Compound	Space group	System	Theory	Remark	Result
Na₂ZnAlTe₄	R3	-	ML-r2SCAN+rVV10	-	11 component of the elastic stiffness tensor in Voigt notation 39 GPa
Tl2Ge2S5	C2/c	-	ML-r2SCAN+rVV10	-	Poisson's coefficient ν 0.31
Al₇₂P₁₉Hf₉ metallic glass	-	-	ML-r2SCAN	a learned potential made the glass	mean coordination number 10
MnAg₃Au₄	I4/mmm	-	ML-r2SCAN	-	visible light transmittance of a 10 nm film 43 %
Sr₈GaRu₇O₃₂	Pbam	-	ML-r2SCAN	-	V/N 14 Å^3/atom
LiYZnTe₃	Cmcm	calculated at 300 K	ML-r2SCAN+rVV10	-	100 × τ_4ph⁻¹/τ_total⁻¹ for heat-carrying modes 13
Ba₄BiRhTe	Cmcm	-	ML-r2SCAN+rVV10	-	reflectivity (450 nm) 35 %
Ca₂LaYBi₂	Cmmm	-	ML-r2SCAN+rVV10	-	11 component of the elastic stiffness tensor in Voigt notation 85 GPa
La4Ti3O12	I212121	-	ML-r2SCAN	-	hole Fröhlich coupling constant 5
I4/mmm NbGa3(001) on P4/nmm LaSF(001), fit 2	-	-	ML-r2SCAN+rVV10 with HSE06 band edges	this method failed a lab check	φBp 2.4 eV
NiPt4	I4/m	-	ML-r2SCAN	-	energy gain of the FM state over the most stable alternative spin configuration 23 meV per magnetic atom
Ta4C2AsP	P-6m2	-	ML-r2SCAN	-	solar absorptivity of the opaque material 42 %